crystal; symmetry; system; theory; remark; result
Co3S4; Pm-3m; (211) surface; ML-r²SCAN; -; work function 5.5 eV
Na10SnW3O16; I-4; -; ML-r²SCAN; -; energy of formation -2.2 eV per atom
BeAuF5; P-1; -; ML-r2SCAN and HSE06; -; static permittivity 3.9
KNb0.75Sb0.25O3/LaSc0.25In0.75O3 heterostructure, (001) orientation, at the in-plane lattice constant of PrScO3; -; -; an ML model of a dielectric-dependent hybrid+SOC; this method failed a lab check; electron barrier from the first layer into the second 2.6 eV